Estimates, from a fitted model

Columns: ML-estimated linear thermal expansion coefficient [10⁻⁶/K]; ML-estimated melting point [K]
O0.5S0.5 30.9 289
PdSnCl6 27.0 525
BaNi(GeSi3)2 11.1 1170
Fe2O0.1316N0.5264C0.262 16.4 1346
Ge0.4Co0.6O 11.3 1414
Cr2Si (P-62m) 11.0 1834
Co2.01SiO2.57F3.43H0.43 11.7 1174
ErAlV2 10.2 1603
Sr2SbO4OH 12.0 1603
KLu2.97Gd0.03F10 15.4 1383
Ba0.56Sr0.44MoO4 12.1 1701
HoSnGe 14.0 1438
Tl2CoO4 9.4 1354
LuAl4 16.0 1320
tribarium dinitride 16.0 1203
Cs3Ni2I4Cl3 33.3 780